ML-r2SCAN+rVV10 predicts that a-Ge42S32As26 (remark: a learned potential made the glass) has a Young's modulus of 41 GPa.

ML-r2SCAN+rVV10 predicts that a-As84P16 (remark: a learned potential made the glass) has a Young's modulus of 30 GPa.

ML-r2SCAN+rVV10 gives amorphous In66Zn22Sn12 oxide (remark: a learned potential made the glass) a Young's modulus of 109 GPa.

ML-r2SCAN+rVV10 predicts that a-Se50As39In11 (remark: a learned potential made the glass) has a Young's modulus of 21 GPa.